Machine-learning estimates, not calculations

InGaZnO4 [P2/m], Be on Ga's site next to W on In's site, an ordered alloy by ML-HSE06 (remark: shallow levels aren't counted) -> trap level Et − Ev (+2/+1) 2.38 eV
low quartz (SiO2), Ge(Si)-N(i) by surrogate HSE06 (remark: shallow levels aren't counted) -> trap depth Ec − Et (+2/+1) 7.04 eV